Machine-learning estimates for materials that may not exist (not simulated directly)

Q: What does ML-r2SCAN with HSE06 band edges give for Pm on Y's site in Y2Hf2O5Se2 in I4/mmm (remark: further charges may be stable; 4f levels left out)?
A: The transition level above valence band (0/-1) is 3.03 eV.

Q: What does ML-r2SCAN with HSE06 band edges give for substitutional lithium on the cadmium site in monoclinic Ag4CdTh2S7 in Cc, #9 (remark: further charges may be stable)?
A: The transition level above valence band (0/-1) is 0.07 eV.